Within ML-revTPSS, Ta$_{3}$Nb$_{6}$Ir$_{3}$CN$_{2}$ (Cmm2, #35) is found to have an estimated band gap E$_{g}$ of 0.00 eV.
Hg$_{4}$SnAs$_{4}$ (P-43m, #215) was studied in ML-r2SCAN, where its estimated band gap E$_{g}$ equals 0.00 eV.
Within ML-r2SCAN, Sn$_{6}$O (P-31c, #163) is found to have an estimated band gap E$_{g}$ of 0.00 eV.
Within ML-r2SCAN, Zr$_{2}$Cd (I4/mmm, #139) is found to have an estimated band gap E$_{g}$ of 0.00 eV.